Estimated by a model fitted to DFT

## calcium difluoride (Fm-3m), (P_F + Y_Ca) complex
estimated hybrid DFT (HSE06) results
remark: shallow levels aren't counted
transition level above valence band (0/-1): 5.32 eV